Estimates for ideal, clean interfaces

cubic ZrRu(100)/bcc Cr(110) was studied in ML-estimated r²SCAN+rVV10, where its work of separation (WoS) equals 4.79 J/m².
Within ML-estimated r²SCAN+rVV10, cubic TbHg(100)/cubic Ti2C(100) is found to have a work of separation (WoS) of 2.5 J/m².
orthorhombic LaYO3(001)/orthorhombic LaScO3(001) was studied in ML-estimated r²SCAN+rVV10, where its work of separation (WoS) equals 2.78 J/m².
Within ML-estimated r²SCAN+rVV10, Fd-3m YPt2(111) on P4/nmm PaAs2(001) is found to have a work of separation (WoS) of 2.28 J/m².
Fm-3m Ag(100) on Pm-3m FeRh(100) was studied in ML-estimated r²SCAN+rVV10, where its work of separation (WoS) equals 3.47 J/m².
Within ML-estimated r²SCAN+rVV10, trigonal Cs2PtC2(10-10)/monoclinic NiWO4(120) is found to have a work of separation (WoS) of 0.87 J/m².
Within ML-estimated r²SCAN+rVV10, pyrite-type PdSb2(100)/orthorhombic KAs(001) (remark: this method failed a lab check: work of separation) is found to have a work of separation (WoS) of 0.64 J/m².
cubic Ir(110)/cubic Li2Te(111) was studied in ML-estimated r²SCAN+rVV10 (remark: this method failed a lab check: work of separation), where its work of separation (WoS) equals 2.02 J/m².
Ru(0001) on top of Re-ended rhenium diboride-type ReB2(0001) was studied in ML-estimated r²SCAN+rVV10 (remark: this method has passed no lab check, and failed one on pairs that react), where its interfacial cleavage energy equals 5.55 J/m².
Pm-3m NbIr3(111) on I-4 InPS4(100) was studied in ML-estimated r²SCAN+rVV10 (remark: this method failed a lab check: work of separation), where its work of separation (WoS) equals 1.85 J/m².
cubic V3Sb(111)/β-Zr2N2S(0001) was studied in ML-estimated r²SCAN+rVV10 (remark: this method failed a lab check: work of separation), where its work of separation (WoS) equals 2.91 J/m².
Within ML-estimated r²SCAN+rVV10, γ-Ni(100)/cubic SrMg(111) is found to have a work of separation (WoS) of 2.7 J/m².
Within ML-estimated r²SCAN+rVV10, chalcopyrite CuInTe2(110)/cubic SnTe(110) is found to have a work of separation (WoS) of 0.63 J/m².
D03 LaMg3(110)/orthorhombic SiS2(010) was studied in ML-estimated r²SCAN+rVV10 (remark: this method failed a lab check: work of separation), where its work of separation (WoS) equals 0.29 J/m².
Within ML-estimated r²SCAN+rVV10, Al(001) on top of Ti-ended orthorhombic perovskite-type CaTiO3(010) (remark: this method failed a lab check: a work of adhesion's change between two substrates) is found to have an interfacial cleavage energy of 1.31 J/m².
P4/mmm TiAl(001) on F-43m TbNiSb(100) was studied in ML-estimated r²SCAN+rVV10 (remark: this method failed a lab check: work of separation), where its work of separation (WoS) equals 3.3 J/m².
Within ML-estimated r²SCAN+rVV10, face-centered cubic Pd(110)/full-Heusler Co2FeAl(111) is found to have a work of separation (WoS) of 3.95 J/m².
cubic SiGe(110)/tetragonal Ba2ZrO4(001) was studied in ML-estimated r²SCAN+rVV10, where its work of separation (WoS) equals 0.63 J/m².
Within ML-estimated r²SCAN+rVV10, B2 YbIn(111)/β-Li3Sb(111) (remark: this method failed a lab check: work of separation) is found to have a work of separation (WoS) of 1.09 J/m².
hexagonal NbSi2(10-10)/body-centered cubic Ta(100) was studied in ML-estimated r²SCAN+rVV10, where its work of separation (WoS) equals 4.52 J/m².
Pm-3n Nb3Au(100) on Im-3m Nb(110) was studied in ML-estimated r²SCAN+rVV10, where its work of separation (WoS) equals 4.45 J/m².
Within ML-estimated r²SCAN+rVV10, tetragonal Mo2B(211)/orthorhombic Ni3B(001) is found to have a work of separation (WoS) of 5.21 J/m².
Within ML-estimated r²SCAN+rVV10, cubic Cs2PbCl6(110)/cubic BaZrO3(110) is found to have a work of separation (WoS) of 0.84 J/m².
Within ML-estimated r²SCAN+rVV10, monoclinic MoO2(10-1)/tetragonal NbPd3(112) is found to have a work of separation (WoS) of 2.42 J/m².